Compound; Space group; Method; ε(0)
ZnCaGe2O6; C2/c; ML-PBE0; 10.3
ZnSr33NaP31; P-1; ML-r2SCAN meta-GGA; 17.1
Li2Hf(CN2)3; R-3c; ML-r²SCANh; 16.5
AgBiSSe; P63mc; ML-r²SCAN and r²SCAN+rVV10; 59.8
MgK6Cl8; P63/mmc; ML-r2SCAN meta-GGA; 5.17
Ba13La2Pt16O48; R3m; ML-r2SCAN meta-GGA; 15.3
AlYTeO6; P312; ML-r2SCAN meta-GGA; 11.3
In8Al23BP32; P-42m; ML-r²SCAN and r²SCAN+rVV10; 10.2
VPbOF4; Fdd2; ML-r²SCAN+U and HSE06; 15.8
SnGeS3; P21/c; ML-r²SCAN and r²SCAN+rVV10; 25.0
NaO2; Cccm; ML-r²SCAN, with HSE06's ε∞; 4.91
spinel Sc2MnS4; -; ML-r²SCAN and PBEsol+U; 15.3
Sc2ZnBO6; P1; ML-r²SCAN+U and HSE06; 14.7
CaCsH3; Pm-3m; ML-r2SCAN meta-GGA; 8.6
Ag2TeOF2; Cc; ML-r²SCAN and r²SCAN+rVV10; 11.5
Ge5S6; C2/m; ML-r2SCAN meta-GGA; 44.4